Calculated results with some random noise added

{"compound": "polar orthorhombic hafnia", "space_group": "Pca2_1, #29", "system": "Si–C defect pair (Si_{Hf}–C_{O})", "method": "approximate hybrid DFT (HSE06)", "remark": "the host may rearrange around C_O–Si_Hf(+6); C_O–Si_Hf(+6) may not be converged", "trap level Et − Ev (4+/6+) [eV]": 2.12}